Estimated by a model fitted to DFT

[surrogate r²SCAN+rVV10] trigonal MgI2 (0001) deposited on monoclinic ZnSiO3 (100): work of separation (WoS) = 0.37 J/m^2
[surrogate r²SCAN+rVV10] Fm-3m Au(111) on F-43m InP(111)B (remark: this method failed a lab check: work of separation): work of separation (WoS) = 1.36 J/m^2
[surrogate r²SCAN+rVV10] cubic ZrN (100) deposited on cubic CdS (110) (remark: this method failed a lab check: work of separation): work of separation (WoS) = 0.99 J/m^2
[surrogate r²SCAN+rVV10] hexagonal Ti2GaC (0001) deposited on cubic BN (111)A (remark: this method failed a lab check: work of separation): work of separation (WoS) = 4.6 J/m^2
[surrogate r²SCAN+rVV10] cubic LiAlSi (100) deposited on tetragonal CdGeAs2 (100): work of separation (WoS) = 1.7 J/m^2
[surrogate r²SCAN+rVV10] cubic NdTe (100) deposited on TaN (10-10) [P-6m2]: work of separation (WoS) = 1.5 J/m^2
[surrogate r²SCAN+rVV10] tetragonal MoB (001) deposited on hexagonal NdGa2 (0001): work of separation (WoS) = 3.31 J/m^2
[surrogate r²SCAN+rVV10] cubic Co (110) deposited on rhombohedral ZnSnF6 (01-12) (remark: this method failed a lab check: work of separation): work of separation (WoS) = 0.63 J/m^2
[surrogate r²SCAN+rVV10] cubic Mo (110) deposited on cubic Rb2PtCl6 (100) (remark: this method failed a lab check: work of separation): work of separation (WoS) = 0.62 J/m^2
[surrogate r²SCAN+rVV10] P-3m1 La2O3(01-11) on P-3m1 CaMg2As2(0001): work of separation (WoS) = 1.13 J/m^2
[surrogate r²SCAN+rVV10] orthorhombic AlGaN2 (010) [wurtzite (10-10)] deposited on rhombohedral Fe2O3 (10-11): work of separation (WoS) = 1.76 J/m^2
[surrogate r²SCAN+rVV10] cubic SrTl (111) deposited on cubic V3Si (111): work of separation (WoS) = 2.15 J/m^2
[surrogate r²SCAN+rVV10] hexagonal Pd2Si (0001) deposited on cubic Li2O (111) (remark: this method failed a lab check: work of separation): work of separation (WoS) = 1.02 J/m^2
[surrogate r²SCAN+rVV10] rhombohedral Sb (0001) deposited on cubic Fe (110): work of separation (WoS) = 1.76 J/m^2
[surrogate r²SCAN+rVV10] I41md NbP(101) on Fm-3m NbN(100): work of separation (WoS) = 2.31 J/m^2
[surrogate r²SCAN+rVV10] tetragonal Ca4As2O (001) deposited on SiC (110) [F-43m]: work of separation (WoS) = 1.76 J/m^2
[surrogate r²SCAN+rVV10] Pna21 CdP2(100) on F-43m GaN(110): work of separation (WoS) = 0.8 J/m^2
[surrogate r²SCAN+rVV10] tetragonal ZnSnP2 (110) deposited on orthorhombic BaMgF4 (010): work of separation (WoS) = 0.63 J/m^2
[surrogate r²SCAN+rVV10] monoclinic NbTe2 (10-1) deposited on tetragonal SrGa4 (103): work of separation (WoS) = 0.6 J/m^2
[surrogate r²SCAN+rVV10] hexagonal LaCu2 (0001) deposited on cubic ZnS (110) (remark: this method failed a lab check: work of separation): work of separation (WoS) = 1.25 J/m^2
[surrogate r²SCAN+rVV10] hexagonal Os (0001) deposited on tetragonal InGaP2 (112) [zincblende (110)] (remark: this method failed a lab check: work of separation): work of separation (WoS) = 3.18 J/m^2
[surrogate r²SCAN+rVV10] cubic Ni3Si (100) deposited on rhombohedral LaCuO3 (01-12): work of separation (WoS) = 3.92 J/m^2
[surrogate r²SCAN+rVV10] Pnma YScO3(001) on P21/c Pb2O3(100): work of separation (WoS) = 1.24 J/m^2
[surrogate r²SCAN+rVV10] tetragonal Ni2B (101) deposited on orthorhombic YGe (001): work of separation (WoS) = 3.02 J/m^2
[surrogate r²SCAN+rVV10] cubic Ni (111) deposited on tetragonal AgInS2 (110) (remark: this method failed a lab check: work of separation): work of separation (WoS) = 1.87 J/m^2
[surrogate r²SCAN+rVV10] cubic Ni (100) deposited on tetragonal LuPO4 (110) (remark: this method failed a lab check: work of separation): work of separation (WoS) = 1.04 J/m^2
[surrogate r²SCAN+rVV10] wurtzite-type BeO (11−20)/Cu3Au (111) interface (remark: this method failed a lab check: a work of adhesion's change between two substrates): interfacial cleavage energy = 0.68 J/m^2
[surrogate r²SCAN+rVV10] tetragonal CdZnTe2 (112) [zincblende (110)] deposited on cubic InSb (110): work of separation (WoS) = 0.91 J/m^2
[surrogate r²SCAN+rVV10] tetragonal MnPt (001) deposited on tetragonal Cu2ZnSnSe4 (100) (remark: this method failed a lab check: work of separation): work of separation (WoS) = 2.17 J/m^2
[surrogate r²SCAN+rVV10] trigonal MgI2 (01-11) deposited on orthorhombic ZnSb (010): work of separation (WoS) = 0.29 J/m^2
[surrogate r²SCAN+rVV10] P42/mnm MoO2(001) on Pm-3m HoRh(110): work of separation (WoS) = 2.94 J/m^2
[surrogate r²SCAN+rVV10] hexagonal Zr3Al3C5 (0001) deposited on tetragonal Ta2B (001): work of separation (WoS) = 3.14 J/m^2